# Machine-learning estimates for real and hypothetical materials (not first-principles results)

* WSi4 [P63/mmc], (10-11) surface: ML-r²SCAN+rVV10 work function φ 4.86 eV